ML estimates

[ML-r²SCAN with HSE06 band edges] LaYO2Se (space group P2_1/m, No. 11), La(O) defect, in the growth limit that most favours this defect (remark: further charges may be stable): ΔHf (EF = E_VBM + Eg/2) = 3.43 eV
[ML-r2SCAN] Ba4Zn3Ga (space group Pmm2): shear elastic modulus = 8.0 GPa
[ML-r2SCAN] Mg2Nb2O7 (space group Fd-3m, No. 227) (remark: without LO-TO splitting): top zone-centre optical mode = 887 cm^-1
[ML-r²SCAN+rVV10] Zn3H18C22N4Cl4O4 (space group P31c, No. 159), (11-20)-oriented surface: surface formation energy = 0.40 J m-2
[ML-r²SCAN with hybrid band edges] a-Nb0.9Y0.1O2.4/4H-SiC (remark: a learned potential made the glass; this method failed a lab check): conduction band discontinuity (barrier for electrons) = -0.20 eV
[ML-r2SCAN] SrSc3As3 (space group Cmmm, No. 65): ΔHf = -1.32 eV per atom
[ML-r²SCANh] CaAgScTe3 (space group C2/m, No. 12) (remark: without LO-TO splitting): top zone-centre optical mode = 230 cm^-1
[ML-r²SCAN and r²SCAN+rVV10] germanium monosulfide (GeS) (space group Pnma, No. 62): optical dielectric constant = 10.9
[ML-r2SCAN] Cu13Nb2 (space group P-1, No. 2): B0 = 165 GPa
[ML-r²SCAN+rVV10] Zr4GaSb (space group P4/mcc), (102) surface: surface formation energy = 2.01 J m-2
[ML-r2SCAN] VP4/ZnO(10-10) Schottky contact: γ_int = 1.20 J m-2
[ML-r²SCAN+rVV10] Sr6Ti3O10(O2)2 (space group C2/c, No. 15): estimated band-gap energy = 3.10 eV